1. Au (Fm-3m), dilute Zn solute: ML-DFT-r2SCAN heat of solution with respect to the pure elemental solute -0.53 eV